Task: estimate the ML-r2SCAN+rVV10 result for CsBaCa2SiAs (No. 2) (remark: without LO-TO splitting).
Answer: highest Γ-point phonon frequency 254 cm^-1

Q: What does an ML model of the study of a defect (r2SCAN, against HSE06's band edges) give for Ga on P's site in Cu2P7 (C2/m) (remark: further charges may be stable)?
A: The E_f(defect) at EF = (EV + EC)/2 for the most favorable chemical potentials is 1.01 eV.

Q: What does ML-DFT (r2SCAN) give for Bi2O2Te (No. 164)?
A: The E_form is -0.88 eV atom⁻¹.

Q: What does ML-r2SCAN+rVV10 give for Y (0001)/SrO-terminated SrTiO3 (001) (cubic perovskite structure) (remark: this method failed a lab check)?
A: The W_sep is 1.63 J/m2.

Task: estimate the ML-r2SCAN+rVV10 with HSE06 band edges result for CoSi2 (111)/monolayer ZrNCl (remark: this method failed a lab check).
Answer: electron barrier height 0.43 eV

Q: What does ML-r2SCAN+rVV10 give for Na2Al5Ag3Se10 (R32) (remark: without LO-TO splitting)?
A: The highest Γ-point phonon frequency is 434 cm^-1.

Task: estimate the ML-DFT (r2SCAN) result for Al6MoO12 (No. 2) (temperature: 300).
Answer: κL (avg., isotopically pure, 300 K, r2SCAN-BTE) 7.1 W m⁻¹ K⁻¹

Task: estimate the ML-DFT (r2SCAN) result for melt-quenched amorphous (HfO2)0.81(Nb2O5)0.113(Ta2O5)0.077 (remark: a learned potential made the glass).
Answer: zero-frequency dielectric constant 19.8

Q: What does ML-r2SCAN+rVV10 with HSE06 band edges give for Ti (10-11)/monolayer BiOBr (remark: this method failed a lab check)?
A: The electron barrier height is -0.46 eV.

Task: estimate the ML-r2SCAN with HSE06 band edges result for Be on B's site in YBS3O12 (C2/c) (in the growth that favours it most) (remark: further charges may be stable).
Answer: ΔHf (EF = E_VBM + Eg/2) -0.83 eV

Task: estimate the ML-HSE06+SOC result for an In0.5Ga0.5P/GaAs0.75Sb0.25 heterostructure on a (001) GaAs substrate (remark: this method failed a lab check).
Answer: VBO (In0.5Ga0.5P relative to GaAs0.75Sb0.25) -0.85 eV

Task: estimate the ML-DFT (r2SCAN) result for largely disordered AlMg on top of a-HfO2, with 2 O/nm² at the interface (remark: a learned potential made the glass; this method failed a lab check).
Answer: eWF 3.39 eV